All results below come from a machine-learned surrogate that estimates what the named method would give; none is a calculation or measurement. Some random noise has been added.

Question: For one Mg atom in place of a host Si atom sitting between the Hf film and the SiGe(001) surface (remark: an idealized interface), what is the energy of segregation (dopant at the optimal interface site minus dopant in the semiconductor) in ML-estimated r2SCAN? Answer: -2.59 eV.
At the ML-estimated r2SCAN level, the film-substrate work of separation (including relaxation, with the impurity remaining on the surface where it is more stable) for Cu(001) in contact with N-ended TaN(0001) (tungsten carbide structure) across an interface containing 5.8 atoms of B per square nanometre (remark: not checked against measurements) is 1.3 J/m².
We report the ML-estimated HSE06 total vacancy-dopant binding energy for a monovacancy with one Sn and three C substituted in its first shell in Ge (remark: all defects neutral) as 1.17 eV.
If you need the total binding energy (energy released on assembling the neutral cluster from isolated neutral defects) for a dopant-vacancy complex of composition Al2SnV in Ge (Fd-3m), ML-estimated HSE06 gives 1.79 eV.
Using ML-estimated HSE06, we find that the binding energy (energy released when two neutral defects form a neutral pair) for the Au_Y substitutional defect adjacent to an extra Au atom between lattice sites in Y2O3 (Ia-3) is about 3.52 eV.
If ML-estimated r2SCAN+rVV10 is used for the Cu(001)/MoB(112) (α-MoB structure) boundary decorated with 1/2 ML of F (remark: this method has passed no lab check, and failed one on pairs that react), the resulting relaxed separation work is 1.6 J/m2.
The ML-estimated r2SCAN+rVV10 functional places the film-substrate work of separation (including relaxation, with the impurity remaining on the surface where it is more stable) for the Cr(110)/CaF2(111) (fluorite structure) interface after the addition of an amount of H equivalent to 0.19 ML (remark: this method failed a lab check: a work of adhesion's change between two substrates) at about 0.7 J/m².
The interface segregation energy obtained with ML-estimated r2SCAN for an extra B atom between lattice sites sitting between the Nb3Ge film and the Si(111) surface (remark: an idealized interface) is about -3.7 eV.
Here the neutral-pair binding energy for the 1NN complex of a single Re atom replacing B with a single Sb atom replacing As in zinc-blende BAs is given by ML-estimated HSE06 as 0.0 eV.
If you need the complex binding energy (sum of the two neutral formation energies minus that of the neutral pair) for one B atom in an interstitial position with Ba at a site normally held by Ge as its nearest neighbour in SiGe, ordered as zinc blende (the real alloy is random), ML-estimated HSE06 gives about 3.2 eV.
For Ni(111) in contact with NiGe(210) (MnP structure) across an interface containing B at a dose of 5.0e14 cm^-2 (remark: this method has passed no lab check, and failed one on pairs that react), the ML-estimated r2SCAN+rVV10 relaxed film-substrate work of separation is about 3.0 J/m2.
The ML-estimated r2SCAN data give the relaxed separation work (lower of the values for leaving the impurity on the film or on the substrate) for AgMg(110) in contact with rutile-type IrO2(100) across an interface containing 4.7 atoms of H per square nanometre (remark: not checked against measurements) as 2.8 J/m².
Using ML-estimated HSE06, we find that the pair binding energy (energy of the isolated neutral defects minus that of the neutral pair) for Cr occupying one Mg site paired with a vacancy left by a missing O atom at nearest-neighbour distance in MgO is 1.5 eV.
Property: separation energy per unit area (after relaxation, impurity kept on the side that minimizes the energy); system: Pt(111) deposited over 13.5 C atoms per square nanometre on fluorite-type CaF2(111) (remark: not checked against measurements); ML-estimated r2SCAN value: 0.1 J/m².
